Rough figures, taken from calculations and perturbed at random

monoclinic HfO2 (space group P21/c), W on Hf's site; approximate hybrid DFT (HSE06); (0/+) level relative to the valence band maximum 3.38 eV
hafnium silicate (space group I41/amd), nitrogen–fluorine complex (NO–FO); approximate hybrid DFT (HSE06) (remark: the host may rearrange around F_O–N_O(-2)); (2-/0) level relative to the valence band maximum 5.52 eV